Machine-learning estimates for known or invented materials.

Within ML-DFT (r2SCAN), BaYAl2SbS7 [P-1] is found to have a r2SCAN high-frequency relative permittivity of 5.28.

Within ML-hybrid DFT (HSE06), AuAsOS [P21, monoclinic] is found to have an optical dielectric constant of 4.89.

Sr2CePaO6 [P21/c] was studied in ML-hybrid DFT (HSE06), where its optical dielectric constant equals 3.70.

Sm11Gd5O24 [P1, triclinic] was studied in ML-hybrid DFT (HSE06), where its optical dielectric constant equals 3.68.

Mg9Si5 [R-3] was studied in ML-DFT (r2SCAN), where its optical dielectric constant equals 23.1.

Within ML-DFT (r2SCAN), MoSc3GdO9 [P42/m, tetragonal] is found to have a r2SCAN high-frequency relative permittivity of 5.20.

Within ML-r2SCAN and r2SCAN+rVV10, Cd3Cs2TeS3 [Pna21, orthorhombic] is found to have an optical dielectric constant of 4.79.

Within ML-DFT (r2SCAN), TaHf5Ba6O17N [Pmmm, orthorhombic] is found to have an optical dielectric constant of 4.70.

CuBi2SbO6 [P21/c, monoclinic] was studied in ML-hybrid DFT (HSE06), where its optical dielectric constant equals 5.30.

Within ML-hybrid DFT (HSE06), anti-K2NiF4-type K4OBr2 is found to have an optical dielectric constant of 2.46.

TaCa5N5 [Pbcm, orthorhombic] was studied in ML-hybrid DFT (HSE06), where its optical dielectric constant equals 5.07.

Be3GePN5 [Pna21, orthorhombic] was studied in ML-DFT (r2SCAN), where its optical dielectric constant equals 4.48.

Within ML-hybrid DFT (HSE06), CuCaCoF6 [C2/c] is found to have an optical dielectric constant of 2.27.

TiSeO3·2H2O [P21/c, monoclinic] was studied in ML-hybrid DFT (HSE06), where its optical dielectric constant equals 3.33.

CdZn3Si4As8 [P-4] was studied in ML-r2SCANh, where its optical dielectric constant equals 10.3.

Within ML-r2SCAN and HSE06, IrKP2S7 [C2, monoclinic] is found to have an optical dielectric constant of 5.09.

Rb3Bi7O9Te3 [P63cm] was studied in ML-DFT (r2SCAN), where its r2SCAN high-frequency relative permittivity equals 5.41.

Within ML-HSE06, on the structure from r2SCAN, Fe2Cr2As4O15 [P21/c, monoclinic] is found to have an optical dielectric constant ε_∞ calculated with HSE06 of 3.72.

Within ML-hybrid DFT (HSE06), AgMgNaC2O6 [P21/m, monoclinic] is found to have an optical dielectric constant of 2.72.

ArSi3Te6Se8 [I-4m2, tetragonal] was studied in ML-r2SCAN and r2SCAN+rVV10, where its optical dielectric constant equals 6.59.

SnCdAsP [I212121, orthorhombic] was studied in ML-r2SCAN and r2SCAN+rVV10, where its optical dielectric constant equals 12.5.

Lu2S3 [C2/m, monoclinic] was studied in ML-DFT (r2SCAN), where its optical dielectric constant equals 5.84.

Fe2BaS4 [I422, tetragonal] was studied in ML-r2SCAN and r2SCAN+rVV10, where its optical dielectric constant equals 6.39.

Na3LuY2P6S18 [P1, triclinic] was studied in ML-hybrid DFT (HSE06), where its optical dielectric constant equals 4.60.